Crystal & Theory & Remark & Estimated Tauc gap [eV] \\
\hline
non-crystalline Te$_{0.34}$Si$_{0.33}$Ta$_{0.33}$O$_{2.17}$ & ML-r2SCAN with HSE06's shift & a learned potential made the glass; this method failed a lab check & 4.18 \\
amorphous Ta35Ti26In24Bi15 oxide & ML-r2SCAN with HSE06's shift & a learned potential made the glass; this method failed a lab check & 4.08 \\
non-crystalline Te$_{0.62}$S$_{0.29}$As$_{0.09}$ & ML-r2SCAN with HSE06's shift & a learned potential made the glass; this method failed a lab check & 0.63 \\
non-crystalline Al$_{0.76}$La$_{0.13}$Sr$_{0.11}$O$_{1.45}$ & ML-r2SCAN with HSE06's shift & a learned potential made the glass; this method failed a lab check & 6.04 \\
amorphous Al78Y12Fe10 oxide & ML-r2SCAN with HSE06's shift & a learned potential made the glass; this method failed a lab check & 4.55 \\
non-crystalline silicon lanthanum oxynitride (La/(Si+La) = 0.06, N/(N+O) = 0.42) & ML-r2SCAN with HSE06's shift & a learned potential made the glass; this method failed a lab check & 5.15 \\
non-crystalline Ta$_{0.77}$Bi$_{0.23}$O$_{2.27}$ & ML-r2SCAN with HSE06's shift & a learned potential made the glass; this method failed a lab check & 4.36 \\
non-crystalline Te$_{0.48}$Ge$_{0.29}$Si$_{0.23}$ & ML-r2SCAN with HSE06's shift & a learned potential made the glass; this method failed a lab check & 0.69 \\
non-crystalline Hf$_{0.71}$Pb$_{0.29}$O$_{1.71}$ & ML-r2SCAN with HSE06's shift & a learned potential made the glass; this method failed a lab check & 3.73 \\
amorphous B48Si40La12 oxynitride with 24% N & ML-r2SCAN with HSE06's shift & a learned potential made the glass; this method failed a lab check & 5.38 \\
non-crystalline Ge$_{0.53}$Se$_{0.39}$Ga$_{0.08}$ & ML-r2SCAN with HSE06's shift & a learned potential made the glass; this method failed a lab check & 0.65 \\
non-crystalline silicon aluminum hafnium oxynitride (Al/(Si+Al+Hf) = 0.31, Hf/(Si+Al+Hf) = 0.29, N/(N+O) = 0.6) & ML-r2SCAN with HSE06's shift & a learned potential made the glass; this method failed a lab check & 3.95 \\
non-crystalline scandium boron aluminum oxynitride (B/(Sc+B+Al) = 0.33, Al/(Sc+B+Al) = 0.1, N/(N+O) = 0.62) & ML-r2SCAN with HSE06's shift & a learned potential made the glass; this method failed a lab check & 3.65 \\
non-crystalline Zr$_{0.81}$Bi$_{0.19}$O$_{1.91}$ & ML-r2SCAN with HSE06's shift & a learned potential made the glass; this method failed a lab check & 4.22 \\
non-crystalline Ta$_{0.61}$Hf$_{0.17}$Zr$_{0.12}$Si$_{0.1}$O$_{2.3}$ & ML-r2SCAN with HSE06's shift & a learned potential made the glass; this method failed a lab check & 4.81 \\
amorphous Hf75B13Fe12 oxynitride with 20% N & ML-r2SCAN with HSE06's shift & a learned potential made the glass; this method failed a lab check & 3.77 \\